1. Ba3Fe2Hf3O12 (Ia-3d): ML-r²SCAN+U fractional change in magnetic moment per fractional change in volume 0.00
2. intermetallic Tb2Ni5Pt3W (Fd-3m): ML-r2SCAN meta-GGA (remark: 4f moments left out) fractional change in magnetic moment per fractional change in volume 5.13
3. zirconium vanadium germanide (Zr2V3Ge) (R-3m): ML-r2SCAN meta-GGA fractional change in magnetic moment per fractional change in volume 3.60
4. CaSnVO5 (C2/c): ML-r²SCAN+U fractional change in magnetic moment per fractional change in volume 0.13
5. WPbMoV2O10 (P2_1): ML-r²SCAN+U fractional change in magnetic moment per fractional change in volume 0.25
6. barium indium iridium hydride (Ba2InIrH6) (Fm-3m): ML-r2SCAN meta-GGA fractional change in magnetic moment per fractional change in volume 0.31
7. intermetallic Nb4MnFe3 (P4/mmm): ML-r2SCAN meta-GGA fractional change in magnetic moment per fractional change in volume 2.74
8. NaCaMo2(HAsO4)2(AsO4) (C2/c): ML-r²SCAN+U fractional change in magnetic moment per fractional change in volume 0.06
9. intermetallic Ti3Co2Al3 (P-62m): ML-r2SCAN meta-GGA fractional change in magnetic moment per fractional change in volume 3.83
10. silver manganese gallium telluride (AgMnGaTe3) (Cm): ML-r²SCAN+rVV10 fractional change in magnetic moment per fractional change in volume 0.15
11. Cu2O5Se (C2/m): ML-r2SCAN meta-GGA fractional change in magnetic moment per fractional change in volume 0.03
12. intermetallic Ti2V2Mo (I4/mmm): ML-r2SCAN meta-GGA fractional change in magnetic moment per fractional change in volume 4.02
13. intermetallic Hf5NbRu6 (Immm): ML-r2SCAN meta-GGA fractional change in magnetic moment per fractional change in volume 5.07
14. V2TiSiGe6 (C222): ML-r2SCAN meta-GGA fractional change in magnetic moment per fractional change in volume 7.55
15. titanium vanadium molybdenum sulfide (TiV2MoS6) (R3): ML-r²SCAN+U fractional change in magnetic moment per fractional change in volume 1.02